Within ML-DFT (r2SCAN), tetragonal Rh4NiCa2As3 in P-4m2, #115 is found to have a logarithmic derivative of the magnetic moment with respect to volume of 2.01. Within ML-r2SCAN+rVV10, monoclinic Ga4VMn in C2/m, #12 is found to have a logarithmic derivative of the magnetic moment with respect to volume of 1.29.